At the ML-r²SCAN level, Mn3 Ni7 Te12 (No. 74) shows a spin polarisation of the current of 41 %. According to ML-r²SCAN, Cu4 O17 P4 Sr1 Ti1 (No. 14) has a vibrational Helmholtz free energy at 600 K of -16 meV/atom. According to ML-r²SCAN, O40 Sn15 Ti1 Zn8 (No. 8) has an intensity of the strongest IR band of 3439 km/mol. According to ML-r²SCAN, Be1 Cu3 P13 Si8 Zn1 (No. 1) has a mean LO phonon frequency ωLO of 51 meV. According to ML-HSE, Mn2 O5 Y2 (No. 58) has a magnetization of 0.00 T. According to ML-r2SCAN+rVV10 shifted to the HSE06 gap, Br5 Ce1 Cl1 Cs2 (No. 107) has a long-wavelength refractive index of 1.9. According to ML-r²SCAN, F6 Fr2 La1 Rb1 (No. 14) has a band gap Eg neglecting spin-orbit coupling (r2SCAN) of 6.6 eV. At the ML-r²SCAN level, MgRu8In2 (C2/m) shows a product of bulk resistivity and mean free path (ρ0λ) along the optimal axis of 12 ×10⁻¹⁶ Ω m². According to ML-r²SCAN, Br2 O6 Zn1 (No. 4) has a refractive index n of 1.8. At the ML-r²SCAN level, Co1 Cu4 Ni1 Pd1 Ta3 (No. 123) shows a minimum Drude plasma frequency over polarization directions of 2.3 eV. According to ML-r²SCAN, K4 Na2 O6 S1 (No. 14) has a Frohlich constant for electrons of 3.7. According to ML-r²SCAN, Ge3 In2 Mg5 Sn4 V10 (No. 160) has a C12 of 46 GPa.